Calculated results with some random noise added

We ran approximate HSE06 on Ga on Si's site next to a vacancy of Si in 4H-SiC (remark: Ga_Si–v_Si(0) can rearrange into a lower defect; Ga_Si–v_Si can rearrange into a lower defect; v_Si can rearrange into a lower defect) and found that its binding energy (positive if they attract) (Ga_Si(0) + v_Si(0) → Ga_Si–v_Si(0)) is 0.44 eV. When a vacant O site and the Sr_Hf substitutional defect on neighbouring sites in HfZrO4 in Pc (an ordered alloy) is calculated with approximate HSE06 (remark: the host may rearrange around Sr_Hf–v_O(+2)), the binding energy of the pair in charge state +2 is 1.08 eV.